Within ML-r2SCAN+rVV10, monoclinic CsTlSiSeS2 [C2/m, no. 12] is found to have an incompressibility of 17.1 GPa. tetragonal BaNiGaO [P4/nmm, no. 129] was studied in ML-r2SCAN, where its ΔE_f equals -1.40 eV/atom. tetragonal La8RuRh5 (301) [I-4, no. 82] was studied in ML-r2SCAN, where its surface energy equals 0.90 J/m2. Within ML-r2SCAN with HSE06 band edges, hydrogen at an interstitial site (H_i) in monoclinic Sr(SCN)2 [C2/c, no. 15] (remark: further charges may be stable) is found to have an E(0/1-) - E_VBM of 2.64 eV. a-Bi22.9Pb11Ge6.9O59.2 was studied in ML-r2SCAN+rVV10 (remark: a learned potential made the glass), where its Young's modulus equals 36.9 GPa. Within ML-r2SCAN, Sc6Al2N [Fm-3m] is found to have an incompressibility of 84 GPa. Within ML-r2SCAN with HSE06's shift, a-GeSeS (atomic ratio Ge:Se:S = 12:46:42) (remark: a learned potential made the glass; this method failed a lab check) is found to have an estimated Tauc bandgap E_g of 1.90 eV. Within an ML model of a dielectric-dependent hybrid + SOC, the junction between AgNb0.75Sb0.25O3 and SrHf0.5Sn0.5O3 (substrate: SrTiO3(001)) (remark: this method failed a lab check) is found to have a conduction band offset E_c(SrHf0.5Sn0.5O3) − E_c(AgNb0.75Sb0.25O3) of 3.28 eV. a-GeSbTeSe (atomic ratio Ge:Sb:Te:Se = 28:26:13:33) was studied in an ML model of a learned potential, where its density equals 5.22 g/cm^3. tetragonal Ta5Mn3 (103) [P4/mmm, no. 123] was studied in ML-r2SCAN, where its surface energy equals 3.10 J/m2. Within ML-r2SCAN+rVV10, two-layer Zr5As2Te4 (remark: this method failed a lab check) is found to have a work of adhesion (W_ad) of 0.382 J/m2. orthorhombic IrPt2Zn3 [Cmmm, no. 65] was studied in ML-r2SCAN, where its estimated band gap equals 0.00 eV. tetragonal Ba2SiO4 [I4/mmm, no. 139] was studied in ML-r2SCAN, where its incompressibility equals 111 GPa. Within ML-r2SCAN, Zr3CBi [Cmcm] (remark: without LO-TO splitting) is found to have a top zone-centre optical mode of 563 cm⁻¹. Within ML-HSE06, triclinic C7H4N3OTl [P-1, no. 2] is found to have an estimated band gap of 2.89 eV. Within an ML model of a dielectric-dependent hybrid + SOC, the junction between PbTiO3 and LaGaO3 (substrate: La0.5Bi0.5Al0.75Sc0.25O3(001)) (remark: this method failed a lab check) is found to have a conduction band offset E_c(LaGaO3) − E_c(PbTiO3) of 2.14 eV.